This document contains no calculations or measurements, only machine-learned estimates of what each named method would give. Some random noise has been added.

For P on the Si sublattice at the interface between a-Al0.5Ca0.5O0.91N0.23 and Si3Ge(001) (remark: an idealized interface; a learned potential made the glass), the interface segregation energy expected from estimated r2SCAN is -0.3 eV.
Estimated HSE06 binding energy of the added interstitial for a vacancy decorated with three Mg on adjacent substitutional sites in diamond-cubic germanium (Fd-3m) after capturing a single vanadium interstitial (remark: all defects neutral): about 2.9 eV.
Next is In(101) in contact with V-terminated VB2(0001) across an interface containing H at 13.0 atoms per nm² (remark: this method has passed no lab check, and failed one on pairs that react), where estimated r2SCAN+rVV10 puts the film-substrate work of separation (including relaxation, with the impurity remaining on the surface where it is more stable) at about 0.89 J/m^2.
Density functional theory with estimated HSE06 puts the binding energy (positive if they attract) (between neutral defects) for the cadmium–arsenic complex (Cd_{Sn}–As_{O}) in rutile SnO2 (P4_2/mnm, No. 136) at about 3.3 eV.
Question: For the defect in Ge made by adding an interstitial Cu atom to a vacancy whose nearest neighbours include three Mg (remark: all defects neutral), what is the interstitial-to-cluster binding energy in estimated HSE06? Answer: 1.9 eV.
Estimated r2SCAN puts the interfacial segregation energy (energy at the preferred interface site, taking the semiconductor interior as zero) for Ni at an interstitial site at the interface of TaS2 on Si(001) (remark: an idealized interface) at -0.9 eV.
The estimated r2SCAN data give the segregation energy per dopant atom for one In atom in place of a host Si atom located at the Si(110)/Ti3Rh5 (relaxed from COD 1523696) boundary (remark: an idealized interface) as -1.43 eV.
Estimated r2SCAN predicts the energy of segregation (dopant at the optimal interface site minus dopant in the semiconductor) for Al at an interstitial site at the interface of Sn on Si(110) (remark: an idealized interface) to be about -2.1 eV.
We report the estimated HSE06 binding energy of the complex (neutral defects, positive if bound) for a pair made of a boron interstitial and a zinc vacancy defect in cubic zinc sulphide as 6.03 eV.
Note on Ru on Si(110) with a single Ga atom replacing Si at the interface (remark: an idealized interface): dopant segregation energy (best interface site relative to the semiconductor interior, negative if the interface is preferred) with estimated r2SCAN is about -0.7 eV.
Using estimated r2SCAN+rVV10, we find that the relaxed interfacial work of separation for Cr(110) deposited over 7.7 atoms of O per square nanometre on Na2O(111) (remark: this method failed a lab check: a work of adhesion's change between two substrates) is 0.5 J/m^2.
Within estimated r2SCAN, the segregation energy (energy change on moving the dopant from inside the semiconductor to its most stable interface site) for the Hf2Ni/Ge(001) interface with a single Ga atom replacing Ge (remark: an idealized interface) comes to -0.2 eV.
Within estimated HSE06, the E_b (neutral pair from neutral constituents, positive means attraction) for the (Cr_Ge + Co_Ge) complex in zincblende SiGe (an ordered alloy) comes to about 0.53 eV.
Within estimated HSE06, the binding energy (drop in energy from two distant neutral defects to one neutral pair) for a complex of As occupying one Mo site and an extra Ru atom on the monolayer at nearest-neighbour separation in 1L-MoSe2 comes to 3.6 eV.
System: a Ba–Fe defect pair (Ba<sub>Ge</sub>–Fe<sub>i</sub>) in zincblende Si<sub>0.5</sub>Ge<sub>0.5</sub> (F-43m, an ordered alloy); functional: estimated HSE06; binding energy (positive if they attract) (between neutral defects): 2.52 eV.
For a substitutional La impurity at the W site next to a substitutional Te impurity at the Se site in 2H-tungsten diselenide, we find the estimated HSE06 E_bind (neutral defects, positive means attraction) to be 0.4 eV.
In estimated HSE06, the complex binding energy for neutral defects (energy cost of separating the pair) associated with a defect pair of a zinc self-interstitial and sulfur replacing tellurium in ZnTe (zinc telluride) is 0.52 eV.
We consider the Ag(001)/RuB2(110) interface with 0.62 ML of N (remark: not checked against measurements), for which the estimated r2SCAN work of adhesion (energy per area to part the interface into relaxed surfaces, leaving the impurity where the energy is lower) is 1.5 J/m^2.
